* Fe₄Rh₂Pd₃ (C2/m), (100) facet: ML-DFT-r2SCAN surface energy 1.9 J/m²